Estimated by a model fitted to DFT

According to ML-hybrid DFT (HSE06), a tungsten–copper defect pair (W_Hf–Cuᵢ) in monoclinic hafnium oxide (remark: shallow levels aren't counted) has a trap level Et − Ev (1+/0) of 4.42 eV.

At the ML-estimated hybrid DFT (HSE06) level, an aluminum–chlorine defect pair (Al_Si–Cl_C) in 4H-silicon carbide shows a binding energy of the complex (> 0 is attractive) for (Al_Si–Cl_C)× from Al_Si′ + Cl_C• of 1.33 eV.